crystal	method	electron barrier [eV]
rhombohedral oxyfluoride-structured YOF(0001)–Re(0001) interface	ML-r²SCAN+rVV10 with HSE06 band edges	2.97